This document contains no calculations or measurements, only machine-learned estimates of what each named method would give. Some random noise has been added.

As for the nearest-neighbour pair of C at a site normally held by O and a single Se atom replacing O in In2O3 (Ia-3) (remark: all defects neutral), the pairwise binding energy with estimated HSE06 comes out at 0.8 eV.
For B at an interstitial site and substitutional Na on the Sr site side by side in tetragonal SrTiO3, the defect binding energy (pair and separate parts all uncharged, positive means bound) at the estimated HSE06 level of theory is about 4.64 eV.
Checked the estimated HSE06 neutral binding energy (referenced to the two isolated neutral defects, positive if pairing is favoured) for the Ti-on-Si substitution with an interstitial F atom as its nearest neighbour in SiC (P63mc) and got 1.9 eV.
For a complex of the Fe interstitial and Sc at a site normally held by Hf at nearest-neighbour separation in HfSiO4 (I41/amd), we find the estimated HSE06 neutral-state binding energy to be 6.1 eV.
For the neutral-state binding energy for a single P atom replacing O next to N at a site normally held by O in ZrO2 (P21/c), the estimated HSE06 value is about 1.4 eV.
The estimated HSE06 functional places the pair binding energy for the 1NN complex of the V_Al defect with Pd on the Al sublattice in Al2O3 (R-3c) (remark: all defects neutral) at 1.91 eV.
Within estimated HSE06, the binding energy (neutral pair relative to its separate neutral parts, positive if bound) for a vacancy on the O sublattice and an empty O lattice site in adjacent positions in the rutile TiO2 lattice comes to about -0.87 eV.
What does estimated HSE06 give for the pair binding strength (energy by which the neutral pair lies below its separate neutral constituents) of the Pd_i defect next to Bi on the P sublattice in InP (F-43m)? about 0.4 eV.
Based on estimated HSE06, the pair binding energy for B at an interstitial site and Br on the O sublattice in adjacent positions in the rock-salt MgO lattice (remark: all defects neutral) is estimated at 0.4 eV.
For the B interstitial with a single C interstitial as its nearest neighbour in zinc-blende ZnTe, the pair binding strength (energy by which the neutral pair lies below its separate neutral constituents) expected from estimated HSE06 is about 4.4 eV.
The estimated HSE06 functional places the defect-defect binding energy for the Br-on-N substitution next to one Pt atom in place of a host Ga atom in GaN (remark: all defects neutral) at 2.17 eV.
Property: neutral-pair binding energy; system: the nearest-neighbour configuration of a single P atom replacing Se and the vanadium adatom in monolayer WSe2; estimated HSE06 value: 1.4 eV.
Entry for the nearest-neighbour pair of the Na-on-W substitution and interstitial Li in WSe2 (P63/mmc): estimated HSE06 pair binding energy (neutral charge states, negative if unbound) = about 1.5 eV.
